Surrogate-model predictions for materials that may not exist (not first-principles results).

| compound | symmetry | system | theory | remark | transition level above valence band (0/-1) [eV] |
|---|---|---|---|---|---|
| Ag₂Ti₄O₉ (silver titanium oxide) | No. 12 | Cuᵢ | ML-hybrid DFT (HSE06) | further charges may be stable | 2.97 |
| GaSiAsO₅ | No. 14 | V_O | ML-DD-RSH-CAM | further charges may be stable | 5.86 |
| ScSiTe₃ | No. 2 | Te_Si | ML-DD-RSH-CAM | further charges may be stable | 1.08 |
| YInO3 | P63cm | Mg on Y's site | ML-r²SCAN with HSE06 band edges | further charges may be stable | 1.16 |